Formula; Space group; Case; Theory; Mean in-plane tensile surface stress [N/m]
CaLu2Se4; Fm-3m; (210) surface plane; ML-r²SCAN+rVV10; 0.52
SrGe2Sc2; I4/mmm; (101) surface; ML-r²SCAN; 0.57
YbZn2; I4/mmm; (110) surface plane; ML-r²SCAN; 0.53
CaSn; Cmcm; (010) surface plane; ML-r²SCAN; 0.54
cubic dititanium carbide; -; (111) surface plane; ML-r²SCAN; 0.97
Ti4Nb2Mo; P-1; (01-1) surface plane; ML-r²SCAN; 1.61
Sr2HoGaSe5; Cmc2_1; (010) surface plane; ML-r²SCAN+rVV10; 0.24
La2NiAl4Ge2; I4/mmm; (103) surface plane; ML-r²SCAN; 1.18